Output of a DFT surrogate

- amorphous Nb97Al3 oxide: ML-r2SCAN+rVV10 (remark: a learned potential made the glass) density 4.1 g/cm³
- sodium molybdenum telluride NaMo3Te3 [P63/m, No. 176], Mo(i) diffusion, path: the easiest: ML-r2SCAN on a learned potential's paths migration barrier 0.9 eV
- Nb2Rh5 intermetallic [Cmmm, No. 65], (151) facet: ML-DFT-r2SCAN work function 4.6 eV
- Ti0.87Sc0.13O1.222N0.475 glass: ML-DFT-r2SCAN (remark: a learned potential made the glass) static dielectric constant 34